Machine-learning estimates, not calculations

zinc-blende SZn in F4̄3m, no. 216, gallium-on-zinc substitution paired with a zirconium-on-zinc substitution; ML-estimated HSE06 (remark: shallow levels aren't counted); (3+/1+) transition level above the valence band 1.84 eV
monoclinic HfO₄Zr in Pc, no. 7, tellurium-on-oxygen substitution paired with interstitial copper, ordered arrangement of the alloy atoms; ML-predicted HSE06 (remark: shallow levels aren't counted); (6+/4+) transition level above the valence band 0.93 eV
rhombohedral perovskite AlLaO₃, fluorine-on-oxygen substitution paired with a sulfur-on-oxygen substitution; estimated HSE06 (remark: shallow levels aren't counted); (3+/1+) transition level above the valence band 1.42 eV
wurtzite AlN, silicon-on-nitrogen substitution paired with the aluminum vacancy; estimated HSE06 (remark: shallow levels aren't counted); (3-/4-) transition level above the valence band 4.84 eV
zircon-type HfO₄Si, cadmium-on-silicon substitution paired with the hafnium vacancy; ML-predicted HSE06 (remark: shallow levels aren't counted); (1-/2-) double acceptor level above the valence band 2.06 eV
anatase TiO2 in I41/amd, In on Ti's site next to Zr on Ti's site; estimated HSE06 (remark: shallow levels aren't counted); (0/1-) acceptor level above the valence band 0.81 eV
rock-salt MgO, calcium-on-magnesium substitution paired with a calcium-on-magnesium substitution; estimated HSE06 (remark: shallow levels aren't counted); (1+/0) donor level above the valence band 0.15 eV
HfO2 in Pca21, Nb on Hf's site next to a vacancy of O; ML-HSE06 (remark: shallow levels aren't counted); (2+/1+) double donor level above the valence band 3.59 eV
cubic In₂O₃, magnesium-on-indium substitution paired with interstitial cobalt; ML-estimated HSE06 (remark: shallow levels aren't counted); (1+/0) donor level above the valence band 2.52 eV
diamond cubic Si in Fd-3m, interstitial Li next to interstitial Na; ML-estimated HSE06 (remark: shallow levels aren't counted); (2+/0) transition level above the valence band 0.98 eV
α-quartz O₂Si in P3₂21, no. 154, beryllium-on-silicon substitution paired with a zirconium-on-silicon substitution; estimated HSE06 (remark: shallow levels aren't counted); (1-/2-) double acceptor level above the valence band 3.33 eV
C in Fd-3m, S on C's site next to interstitial Mn; surrogate HSE06 (remark: shallow levels aren't counted); (0/1-) acceptor level above the valence band 4.75 eV